Estimated by a model fitted to DFT

Within estimated r²SCAN+rVV10, I4/mcm Fe2B(211) on P6/mmm YGa2(10-11) is found to have a work of separation W_sep of 2.9 J m⁻².
cubic Pd3Sn(111) on a tetragonal Nb5Ge3(101) substrate was studied in estimated r²SCAN+rVV10, where its work of separation W_sep equals 3.1 J m⁻².
Pm-3m YB6(111) on Pm-3m BaSnO3(100) was studied in estimated r²SCAN+rVV10 (remark: this method failed a lab check: work of separation), where its work of separation W_sep equals 1.9 J m⁻².
B2 TiTc(100) on a scheelite-type SrZnF4(001) substrate was studied in estimated r²SCAN+rVV10 (remark: this method failed a lab check: work of separation), where its work of separation W_sep equals 1.3 J m⁻².
Within estimated r²SCAN+rVV10, rutile IrO2(110) on a rhombohedral BaGeF6(11-20) substrate (remark: this method failed a lab check: work of separation) is found to have a work of separation W_sep of 1.1 J m⁻².
Within estimated r²SCAN+rVV10, Fd-3m LaNi2(110) on Pnnm CaCl2(110) (remark: this method failed a lab check: work of separation) is found to have a work of separation W_sep of 0.6 J m⁻².
Within estimated r²SCAN+rVV10, tetragonal CaHI(001) on a trigonal MgBr2(0001) substrate is found to have a work of separation W_sep of 0.2 J m⁻².
Al(001) on a CaO(001) (rock salt structure) substrate was studied in estimated r²SCAN+rVV10 (remark: this method failed a lab check: a work of adhesion's change between two substrates), where its work of separation W_sep equals 0.8 J m⁻².
Within estimated r²SCAN+rVV10, Fm-3m TiN(100) on R-3m CuRhO2(10-11) (remark: this method failed a lab check: work of separation) is found to have a work of separation W_sep of 2.3 J m⁻².
β-Ba2TiO4(10-1) on a tetragonal Zr3GeO8(001) substrate was studied in estimated r²SCAN+rVV10, where its work of separation W_sep equals 1.5 J m⁻².
cubic LaSb(100) on a tetragonal Ba2OTe(001) substrate was studied in estimated r²SCAN+rVV10 (remark: this method failed a lab check: work of separation), where its work of separation W_sep equals 0.3 J m⁻².
monoclinic TaSe3(10-1) on a fcc Pt(111) substrate was studied in estimated r²SCAN+rVV10, where its work of separation W_sep equals 1 J m⁻².